Properties predicted by machine learning (not first-principles results):

[ML-r2SCAN+rVV10] CuZn(110) on SrF2(110) (fluorite structure) (remark: this method failed a lab check): reversible work per unit area to separate the interface into two free surfaces = 0.43 J/m2
[ML-r2SCAN meta-GGA] CrMnPd4Ga2 (Cmmm): ħω_p = 3.74 eV
[ML-r2SCAN meta-GGA] Y2IrIn (P4/mmm) (remark: without LO-TO splitting): highest-frequency Γ mode without LO–TO splitting = 175 cm⁻¹
[ML-r2SCAN meta-GGA] HoAgSe2 (P-4): m_e* = 0.47 m₀